A fitted model's guesses for known or invented materials (not calculations).

We ran ML-r2SCAN meta-GGA on amorphous Ag47Zn36In17 oxide (remark: a learned potential made the glass) and found that its ε(0) is 15.2.
When AgZnCr₄O₈ (space group I4/mcm) is calculated with ML-r2SCAN meta-GGA, the formation enthalpy is -2.01 eV/atom.
We ran ML-r2SCAN+rVV10 on GdGe₁₅Te₃₁I (space group P4₂/nmc) (evaluated at temperature T = 300 K) and found that its κ_L (isotopically pure) is 0.84 W/m·K.
We ran ML-r2SCAN with HSE06's shift on non-crystalline hafnium strontium silicon oxide (Hf₀.₆₉Sr₀.₁₈Si₀.₁₃O₁.₈₂) (remark: a learned potential made the glass; this method failed a lab check) and found that its predicted Tauc band gap is 5.65 eV.
When non-crystalline zirconium magnesium oxide (Zr₀.₇₂Mg₀.₂₈O₁.₇₂) is calculated with ML-r2SCAN with HSE06's shift (remark: a learned potential made the glass; this method failed a lab check), the predicted Tauc band gap is 5.24 eV.
We ran ML-r2SCAN meta-GGA on the amorphous HfO₂–Be₃W interface (remark: a learned potential made the glass) and found that its unrelaxed W_ad is 3.38 J/m2.
We ran ML-HSE06 hybrid DFT on BaAl₂Si₂O₈ (barium aluminum silicate) (space group Amm2) and found that its predicted bandgap is 6.58 eV.
When Ca₄Cu₂Au₅ (space group P4) is calculated with ML-r2SCAN meta-GGA, the predicted bandgap is 0.00 eV.
We ran ML-r2SCAN+rVV10 on Ta₄CoSiGe₄ (space group Pm) and found that its formation enthalpy is -0.29 eV/atom.
When PtGeS4 (space group P-3m1) (temperature: 300) is calculated with ML-r2SCAN+rVV10, the isotopically pure average lattice thermal conductivity at 300 K (r2SCAN, BTE) is 36 W/m·K.
We ran ML-r2SCAN meta-GGA on Sr₂AlZn₅Pt₃ (space group P3m1) and found that its plasma energy is 4.65 eV.
When Y₄ZnSe₃ (space group I4/mmm) is calculated with ML-r2SCAN meta-GGA, the elastic shear modulus is 45.3 GPa.
We ran ML-r2SCAN meta-GGA on TaPd6Ag (space group P4/mmm) (remark: without LO-TO splitting) and found that its highest phonon wavenumber at q = 0 (without LO–TO splitting) is 227 cm^-1.
We ran ML-r2SCAN+rVV10 on Fe₆ZnInN₂ (space group C2/m) and found that its plasma energy is 2.24 eV.
We ran ML-r2SCAN meta-GGA on CaHf(AsO₄)₂ (space group C2/m) and found that its hole effective mass is 2.97 m₀.
When Na2Zn5F12 (space group C2/m) is calculated with ML-r2SCAN+U, the elastic shear modulus is 26.5 GPa.